Formula, Space group, Method, Result
Fe8Cu3Zn, "P4/mmm, No. 123", ML-r²SCAN, R(550 nm) 57 %
Ti4IrS8, C2/m, ML-r²SCAN, −ε_1/ε_2 at 633 nm 0.0